Neural-network predictions for possibly hypothetical materials (not first-principles results)

- rhombohedral BiZnY6Sb4 (R-3m): ML-r2SCAN+rVV10 heat of formation -1.13 eV/atom
- cubic Rh9Cu2Be8Tb3 (Pm-3m): ML-r2SCAN shear modulus of elasticity 70 GPa
- rhombohedral Mo3V24Al2Sc9Hf10 (R-3m): ML-r2SCAN shear modulus of elasticity 41.5 GPa
- film of Hf0.9B0.1O1.42N0.35 on 4H-SiC: ML-r2SCAN with hybrid band edges (remark: a learned potential made the glass; this method failed a lab check) ΔE_c (insulator relative to the semiconductor) 0.50 eV
- RaCaFe4O7 (Cc): ML-r2SCAN+U compression modulus 96 GPa
- orthorhombic PtO2(100)/CoSb(110) [F-43m]: ML-r2SCAN+rVV10 (remark: this method failed a lab check) interfacial work of separation 2.45 J m⁻²
- amorphous Ge68Si22Mg10 oxide: ML-r2SCAN+rVV10 (remark: a learned potential made the glass) formation energy per atom (E_form) -2.09 eV/atom
- monoclinic Ga4Fe3 (C2/m), Fe and Ga on each other's sites, charge: 0: ML-r2SCAN antisite pair formation energy (nearby sites) 1.07 eV
- monoclinic Li6PoTe2S9 (P21/c), temperature: 300: ML-r2SCAN average lattice thermal conductivity κ_L at 300 K without isotope scattering (Boltzmann transport equation, r2SCAN) 0.97 W m⁻¹ K⁻¹
- amorphous yttrium tantalum hafnium oxide (Y0.47Ta0.33Hf0.2O1.93): ML-r2SCAN with HSE06's shift (remark: a learned potential made the glass; this method failed a lab check) estimated E_g (Tauc) 5.04 eV
- SrSc9Ti3Pb3S24 (Pmmm): ML-PBEsol electron-phonon resistivity at 300 K 107 μΩ cm
- orthorhombic NiCaF4 (Pmmn): ML-r2SCAN+U m_e* 13.7 m_e